Rough figures, taken from calculations and perturbed at random.

The short answer is that the approximate r2SCAN+rVV10 with HSE06 band edges conduction band offset E_c(Ba2OTe) − E_c(AlGaN2) for tetragonal Ba2OTe(001)/orthorhombic AlGaN2(010) [wurtzite (10-10)] is about -1.15 eV.
For a system consisting of the (C(O) + Ta(Hf)) complex in HfO2 (hafnium oxide) (Pca21), the approximate HSE06 metastable trap level E_t − E_v (2−/−) is about 5.65 eV.
Entry for the W Σ9(114) GB with interstitial N at site 1: approximate r2SCAN (Ansatz, relaxing) segregation energy normalised per defect = -2.3 eV.
We report the approximate r²SCAN association energy for (Ga(Hf)-Y(Hf))^• from Ga(Hf)^• + Y(Hf)^× (isolated defects minus complex) for the (Ga(Hf) + Y(Hf)) complex in HfZrO4 (hafnium zirconium oxide) (Pc, atomically ordered alloy) (remark: the host may rearrange around Ga_Hf–Y_Hf(+1); the host may rearrange around Ga_Hf(+1)) as about 0.77 eV.
Method: approximate r2SCAN+rVV10 with HSE06 band edges; property: conduction band offset E_c(In2Se3-tet) − E_c(PtSeTe); structure: the 2D heterostructure In2Se3-tet/PtSeTe; value: about -0.6 eV.
Approximate r²SCAN predicts the unrelaxed interfacial separation energy per unit area for crystalline Ti3Al on amorphous HfO2 with 4.5 O/nm² between them (remark: a learned potential made the glass) to be 4.60 J/m2.
For the Si0.75Ge0.25/Si(001) heterojunction with O incorporated interstitially at the interface (incorporated dose: 1.69x10^14 at/cm2) (remark: the alloy is an ordered stand-in; a nearly equal site gives another shift), we find the approximate r²SCAN energy change on moving from the main interface site to an interstitial site in the interior of Si0.75Ge0.25 to be about 0.0 eV.
This section concerns the (O(i) + O(i)) complex in monoclinic HfO2 (remark: O_i–O_i(0) is lower with its parts further apart), whose trap depth E_c − E_t (2−/0) in approximate HSE06 is 3.3 eV.
Entry for the 2D heterostructure PtSSe/PbFI (remark: this method failed a lab check: barrier for holes): approximate r2SCAN+rVV10 with HSE06 band edges valence band offset E_v(PbFI) − E_v(PtSSe) = -1.12 eV.
In the approximate HSE06 with spin–orbit coupling description of an AlGaAs (Al content 25%)/GaAs heterostructure, (001) orientation, at the in-plane lattice constant of GaAs, the conduction band offset E_c(GaAs) − E_c(Al0.25Ga0.75As) is -0.22 eV.
Approximate r²SCAN puts the trap level E_t − E_v (2−/0) for the (F(O) + H(i)) complex in sinoite (N2OSi2) (remark: the host may rearrange around F_O–H_i(0)) at about 4.3 eV.
For the maximum E_saddle among steps that move the dopant for V(Si)-mediated Sb(Si) diffusion in CSi (F-43m, 3C, q=0, unpaired electrons: 1), the approximate r²SCAN value is about 3.77 eV.
For a system consisting of V(Ru)-mediated Ti(Ru) diffusion in Ru (P63/mmc, hcp), the approximate r²SCAN maximum E_saddle among steps that move the dopant is 1.0 eV.
The predicted association energy for (Be(B)-H(i))′′ from Be(B)′ + H(i)′ (isolated defects minus complex) for the (Be(B) + H(i)) complex in BN (F-43m), using approximate HSE06, is 0.03 eV.
If you need the segregation energy normalised per defect for a (10-12) grain boundary in Ru with O in hole 2, approximate r2SCAN (Ansatz, on a learned potential's structure, mesh ang: 32) gives -1.42 eV.
This section concerns Ti migration by the vacancy mechanism in BN (F-43m, zinc-blende, on B's site, paired with a vacancy of B, charge -2), whose three-dimensional migration energy in approximate HSE06 is 5.16 eV.
Property: unrelaxed interfacial separation energy per unit area; system: crystalline Ta3NbN4 on amorphous HfO2 with 2 O/nm² between them (remark: a learned potential made the glass); approximate r²SCAN value: 4.02 J/m2.
